Surrogate-model predictions

| Crystal | Theory | Remark | Work of separation [J/m²] |
|---|---|---|---|
| tetragonal Zr3Te (110) deposited on tetragonal AlGaAs2 (112) [zincblende (110)] | estimated r²SCAN+rVV10 | this method failed a lab check: work of separation | 3.15 |
| monoclinic MoO2 (010) deposited on tetragonal Mo5Si3 (110) | estimated r²SCAN+rVV10 | - | 2.83 |
| fcc Cu (110) deposited on orthorhombic Pd3S (001) | estimated r²SCAN+rVV10 | - | 2.94 |
| R-3m Ti5Al2C3(0001) on Imma Zn2SnO4(101) [spinel (111)] | estimated r²SCAN+rVV10 | this method failed a lab check: work of separation | 3.12 |
| Fe (110) coating on MoN (10−11) | estimated r²SCAN+rVV10 | this method has passed no lab check, and failed one on pairs that react | 4 |
| hexagonal WC (10-10) deposited on monoclinic Ni3Sn4 (001) | estimated r²SCAN+rVV10 | - | 2.99 |
| full-Heusler Co2MnGe (110) deposited on C15 PrPt2 (110) | estimated r²SCAN+rVV10 | - | 3.19 |
| orthorhombic CaAg (010) deposited on zircon-type HfSiO4 (110) | estimated r²SCAN+rVV10 | this method failed a lab check: work of separation | 0.97 |
| Ca(111) on Si3N4(10−10) (β-silicon nitride structure) | estimated r²SCAN+rVV10 | this method failed its lab check | 1.9 |
| P63/mmc Zr(10-10) on P213 CoSi(100) | estimated r²SCAN+rVV10 | - | 4.11 |
| P-3m1 HfTe2(0001) on Im-3m Fe(100) | estimated r²SCAN+rVV10 | - | 1.05 |
| H-phase Ti2AlN (0001) deposited on hcp Er (0001) | estimated r²SCAN+rVV10 | - | 3.31 |
| MoSi2-type OsAl2 (001) deposited on tetragonal CaO2 (001) | estimated r²SCAN+rVV10 | - | 7.29 |
| P63/mmc Pr(0001) on P63/mmc GaS(0001) | estimated r²SCAN+rVV10 | this method failed a lab check: work of separation | 1.52 |
| hexagonal close-packed Os (10-11) deposited on α-GaGeTe (0001) | estimated r²SCAN+rVV10 | this method failed a lab check: work of separation | 1.19 |
| W (110) coating on Sn-terminated Zr2SnC (0001) | estimated r²SCAN+rVV10 | this method has passed no lab check, and failed one on pairs that react | 3.55 |